Machine-learning estimates, not calculations

Calculations on migration of the Cu interstitial in 4H-silicon carbide [P6_3mc] (charge state -1) with ML-HSE06 yield a migration barrier of 1.52 eV.
Calculations on vacancy-assisted diffusion of substitutional Mn on Zr sites in tetragonal zirconia [P4_2/nmc] (charge state -1) with surrogate HSE06 yield a migration barrier of 3.29 eV.